Estimated by a model fitted to DFT

Within estimated HSE06, a complex of arsenic replacing a gallium atom and a vacancy on the gallium site in beta-Ga2O3 (C2/m) is found to have a binding energy of the pair in charge state -1 of 2.74 eV. Interstitial Cl next to interstitial Li in 4H-SiC was studied in ML-estimated HSE06, where its binding energy of the +2 complex equals 0.18 eV. Within ML-HSE06, substitutional chromium on the silicon sublattice next to a nitrogen atom occupying a silicon site in diamond cubic Si is found to have a neutral complex dissociation energy of 1.5 eV. In on the Hf sublattice as a nearest neighbour of interstitial Fe in monoclinic HfO2 (P21/c) was studied in surrogate HSE06, where its energy gain upon In_Hf(-1) + Fe_i(+3) → In_Hf–Fe_i(+2) equals 1.11 eV. Within ML-HSE06, Ta on Al's site next to interstitial O in alpha-Al2O3 (R-3c) is found to have a fixed-charge binding energy (q = 0) of 3.34 eV. Substitutional Zr on the B site and one F atom in an interstitial position side by side in h-BN was studied in ML-HSE06, where its binding energy (positive if they attract) (Zr_B(+1) + F_i(+1) → Zr_B–F_i(+2)) equals 0.32 eV. Within estimated HSE06, one Te atom in place of a host O atom and substitutional Cu on the Zr site side by side in monoclinic ZrO2 is found to have a neutral complex dissociation energy of 3.95 eV. The nearest-neighbour pair of the Fe_Ga substitutional defect and interstitial Cu in alpha-GaN was studied in estimated HSE06, where its fixed-charge binding energy (q = +1) equals 0.33 eV. Within ML-estimated HSE06, Al on Hf's site next to Sc on Hf's site in hafnon, HfSiO4 is found to have a binding energy (positive if they attract) (Al_Hf(-1) + Sc_Hf(-1) → Al_Hf–Sc_Hf(-2)) of -0.28 eV. Within ML-predicted HSE06, the Zn_Y-V_Y complex in bixbyite Y2O3 is found to have a reaction energy gain for Zn_Y(0) + v_Y(0) → Zn_Y–v_Y(0) of 1.36 eV. Within estimated HSE06, the As_O-Lu_Si pair in low quartz (SiO2) is found to have a binding energy (positive if they attract) (Fermi level at mid-gap) of 1.29 eV. Within ML-HSE06, arsenic substituting for gallium next to an iron atom occupying a zinc site in crystalline InGaZnO4, with Ga and Zn ordered in rows is found to have a pair binding energy for a Fermi level at the conduction band's bottom of 0.1 eV.